Machine-learning estimates, not calculations

| Compound | Theory | Remark | Work of separation [J/m2] |
|---|---|---|---|
| P6222 NbSi2(0001) on Fm-3m Au(111) | surrogate r2SCAN+rVV10 | - | 2.69 |
| Sn(100) on M′-fergusonite-type YTaO4(−111) | surrogate r2SCAN+rVV10 | this method failed a lab check: a work of adhesion's change between two substrates | 0.4 |